Estimates, from a fitted model

# ML-estimated thermal conductivity k [W/(m K)]; ML-estimated shear modulus [GPa]; ML-estimated bulk modulus B [GPa]; ML-estimated atomic volume Ω [Å³ per atom]; ML-estimated heat of formation [eV/atom]
F-43m NiOSn | 18.8, 43, 100, 14.49, -0.9
C2Ru | 67, 180, 318, 9.11, 0.26
Ag3NaSe2 | 0.356, 13, 43.2, 21.9, -0.42
In0.12Ga0.88As | 10.9, 43, 71, 23.2, -0.39
CaN2H4 | 6.4, 19, 30.5, 10.37, -0.58
Gd2Dy3Te7 | 0.80, 25, 51, 31.3, -1.6
Mg2Sr2Ba | 16.1, 9, 17.0, 42.0, -0.06
C2/c KEuMo2O8 | 2.88, 28, 67, 14.80, -2.5
Ba0.6Sr0.4SnO3 | 3.70, 90, 166, 13.64, -2.6
Pd3Hf3Sb4 | 2.33, 52, 120, 19.95, -0.75
Ga2Er2Ag2S6Se | 0.79, 26, 60, 21.8, -1.3
Cr5Pr3O12 | 4.22, 80, 172, 11.83, -2.9
MnHg2Te3 | 0.66, 15, 34.5, 31.1, -0.31
Ag8Ga2ZnTe6Se10 | 0.350, 14, 37.8, 25.8, -0.25
Cu3CrS3.9Se0.1 | 3.26, 24, 56, 18.87, -0.47
MnTeS3 | 1.69, 21, 35.2, 22.9, -0.42